Estimated by a model fitted to DFT

ML-HSE06 gives the first-neighbour pair formed by K at an interstitial site and Sc at a site normally held by Hf in monoclinic HfO2 (P21/c) (remark: shallow levels aren't counted) a (+1/0) level measured from the valence band maximum of 0.36 eV.